Surrogate-model predictions

Q: What does surrogate r²SCAN+rVV10 give for orthorhombic lanthanum indate (100)/tetragonal copper gallium sulfide (101)?
A: The work of separation per unit area is 1.17 J m⁻².

Task: estimate the surrogate r²SCAN+rVV10 result for orthorhombic titanium digermanide (111)/cubic cobalt(II) oxide (100) (remark: this method failed a lab check: work of separation).
Answer: work of separation per unit area 1.06 J m⁻²

Q: What does surrogate r²SCAN+rVV10 give for β-W(110)/rhombohedral boron subarsenide (10-11) (remark: this method failed a lab check: work of separation)?
A: The work of separation per unit area is 3.61 J m⁻².

Task: estimate the surrogate r²SCAN+rVV10 result for trigonal Ag2BaS2(0001)/rhombohedral cesium oxide (0001).
Answer: work of separation per unit area 0.37 J m⁻²

Task: estimate the surrogate r²SCAN+rVV10 result for Sr(111) on ZrO2(101) (tetragonal zirconia structure) (remark: this method failed a lab check: a work of adhesion's change between two substrates).
Answer: interface separation energy 0.94 J m⁻²

Task: estimate the surrogate r²SCAN+rVV10 result for C15 NdMg2(111)/B2 TiRe(100).
Answer: work of separation per unit area 3.69 J m⁻²

Task: estimate the surrogate r²SCAN+rVV10 result for P63/mmc PtSn(10-10) on Im-3m Fe(110).
Answer: work of separation per unit area 2.89 J m⁻²

Q: What does surrogate r²SCAN+rVV10 give for bcc molybdenum(110)/tetragonal CoGa3(100)?
A: The work of separation per unit area is 3.68 J m⁻².

Task: estimate the surrogate r²SCAN+rVV10 result for fcc gold(111)/rhombohedral chromium triiodide (0001) (remark: this method failed a lab check: work of separation).
Answer: work of separation per unit area 0.47 J m⁻²

Q: What does surrogate r²SCAN+rVV10 give for fcc copper(111)/orthorhombic arsenic pentoxide (101) (remark: this method failed a lab check: work of separation)?
A: The work of separation per unit area is 1.55 J m⁻².

Q: What does surrogate r²SCAN+rVV10 give for Fm-3m HgF2(110) on Pmmm KAuO2(010)?
A: The work of separation per unit area is 0.69 J m⁻².

Q: What does surrogate r²SCAN+rVV10 give for tetragonal AlInAs2(100) [zincblende (110)]/cubic calcium telluride (100)?
A: The work of separation per unit area is 0.34 J m⁻².